# Approximate values from a learned model for materials that may not exist

ML-r2SCAN+rVV10 gives Au(001) on MoN-ended MoN(11−20) (δ-MoN structure) (remark: this method failed a lab check) a W_sep of 2.51 J/m2.

ML-r2SCAN+rVV10 predicts that Zr(0001) on a ZrO2(101) (tetragonal zirconia structure) substrate (remark: this method failed a lab check) has a W_sep of 2.39 J/m2.

ML-r2SCAN+rVV10 predicts that Rh(001) on an YVO4(110) (zircon type) substrate (remark: this method failed a lab check) has a W_sep of 1.26 J/m2.

ML-r2SCAN+rVV10 gives Pt(111) on a W2C(101) (ζ-Fe2N type) substrate (remark: this method failed a lab check) a W_sep of 4.42 J/m2.

ML-r2SCAN+rVV10 gives W(110) on Ta2C(01−12) (anti-CdI2 structure) (remark: this method failed a lab check) a W_sep of 4.42 J/m2.

ML-r2SCAN+rVV10 predicts that Ga(010) on a Mo2C(101) (ζ-Fe2N type) substrate (remark: this method failed a lab check) has a W_sep of 2.98 J/m2.

ML-r2SCAN+rVV10 predicts that Tl(0001) on a B-ended Ta2B(001) (CuAl2 type) substrate (remark: this method failed a lab check) has a W_sep of 1.67 J/m2.

ML-r2SCAN+rVV10 predicts that Mg(0001) on a HfN(110) (rock salt type) substrate (remark: this method failed a lab check) has a W_sep of 2.44 J/m2.

ML-r2SCAN+rVV10 gives La(001) on a LiTaO3(10−10) (lithium niobate type) substrate (remark: this method failed a lab check) a W_sep of 1.77 J/m2.

ML-r2SCAN+rVV10 gives Ni(111) on a Li2O(111) (antifluorite type) substrate (remark: this method failed a lab check) a W_sep of 0.73 J/m2.

ML-r2SCAN+rVV10 predicts that Al(001) on a MoC(10−11) (tungsten carbide type) substrate (remark: this method failed a lab check) has a W_sep of 3.31 J/m2.

ML-r2SCAN+rVV10 predicts that Li(110) on a Sc2O3(110) (bixbyite type) substrate (remark: this method failed a lab check) has a W_sep of 1.16 J/m2.

ML-r2SCAN+rVV10 predicts that Ir(001) on a TiO2-ended SrTiO3(001) (cubic perovskite type) substrate (remark: this method failed a lab check) has a W_sep of 1.91 J/m2.

ML-r2SCAN+rVV10 predicts that CuAu(101) on a MgAl2O4(001) (spinel type) substrate (remark: this method failed a lab check) has a W_sep of 0.72 J/m2.

ML-r2SCAN+rVV10 gives CuAu(101) on PdSi(111) (MnP structure) (remark: this method failed a lab check) a W_sep of 2.49 J/m2.

ML-r2SCAN+rVV10 gives Al3Sc(111) on ZrO2(−111) (baddeleyite structure) (remark: this method failed a lab check) a W_sep of 1.21 J/m2.

ML-r2SCAN+rVV10 predicts that Ni(001) on a KTaO3(110) (cubic perovskite type) substrate (remark: this method failed a lab check) has a W_sep of 1.39 J/m2.

ML-r2SCAN+rVV10 gives Pb(111) on VB(111) (CrB structure) (remark: this method failed a lab check) a W_sep of 1.79 J/m2.

ML-r2SCAN+rVV10 predicts that Bi(0001) on Sn-ended SrSnO3(010) (orthorhombic perovskite structure) (remark: this method failed a lab check) has a W_sep of 0.60 J/m2.

ML-r2SCAN+rVV10 gives CuAu(101) on C(110) (diamond structure) (remark: this method failed a lab check) a W_sep of 2.62 J/m2.

ML-r2SCAN+rVV10 predicts that Ni(111) on LaPO4(001) (monazite structure) (remark: this method failed a lab check) has a W_sep of 0.93 J/m2.

ML-r2SCAN+rVV10 gives Pt(111) on a Ta-ended Ta2N(0001) (ε-Fe2N type) substrate (remark: this method failed a lab check) a W_sep of 6.21 J/m2.

ML-r2SCAN+rVV10 predicts that Ca(001) on Ni2Si(210) (Co2Si structure) (remark: this method failed a lab check) has a W_sep of 2.32 J/m2.

ML-r2SCAN+rVV10 predicts that Rh(111) on Al-ended Ti2AlN(0001) (211 MAX structure) (remark: this method failed a lab check) has a W_sep of 5.07 J/m2.

ML-r2SCAN+rVV10 predicts that Hf(0001) on a BN(0001) (layered boron nitride structure) substrate (remark: this method failed a lab check) has a W_sep of 0.86 J/m2.

ML-r2SCAN+rVV10 gives Be(0001) on Ta2O5(100) (B-type pentoxide structure) (remark: this method failed a lab check) a W_sep of 0.87 J/m2.

ML-r2SCAN+rVV10 gives Cd(0001) on a Mo-ended Mo3Si(110) (A15 type) substrate (remark: this method failed a lab check) a W_sep of 2.62 J/m2.

ML-r2SCAN+rVV10 gives Fe(110) on a Ti-ended Ti3SiC2(0001) (312 MAX type) substrate (remark: this method failed a lab check) a W_sep of 4.79 J/m2.

ML-r2SCAN+rVV10 predicts that Ni(111) on a LaAlO3(11−20) (rhombohedral perovskite type) substrate (remark: this method failed a lab check) has a W_sep of 1.47 J/m2.

ML-r2SCAN+rVV10 gives Re(0001) on a SnO2(101) (rutile type) substrate (remark: this method failed a lab check) a W_sep of 2.68 J/m2.

ML-r2SCAN+rVV10 gives Pd(111) on a MgB2(10−11) (aluminium diboride type) substrate (remark: this method failed a lab check) a W_sep of 3.81 J/m2.

ML-r2SCAN+rVV10 gives Ni(111) on a NiSi(210) (MnP type) substrate (remark: this method failed a lab check) a W_sep of 3.78 J/m2.